Estimated by a model fitted to DFT

Pm-3m Cu3Au(100) on Fm-3m Cs2SnCl6(100) was studied in estimated r2SCAN+rVV10 (remark: this method failed a lab check: work of separation), where its work of separation equals 0.29 J/m².